Estimates, from a fitted model

# ML-estimated polycrystalline bulk modulus [GPa]; ML-estimated Debye temperature [kelvin]; ML-estimated point of fusion [K]; ML-estimated thermal conductivity [W m⁻¹ K⁻¹]
Ru2Tm2O7 | 200 457 2033 3.56
TaFe4Sb12 | 97 305 1190 1.65
GaVTiC [P6_3/mmc, No. 194] | 178 607 2072 27.9
Tl2Pt4Se9 [C2/m, No. 12] | 43.4 175 1064 1.88
Co2B0.98Hg0.02 | 244 558 1555 25.0
Ba0.96Sr0.04CN2 | 62 234 1388 3.14
GaVO4 | 111 514 1305 3.86
Co3As2 | 145 345 1281 4.81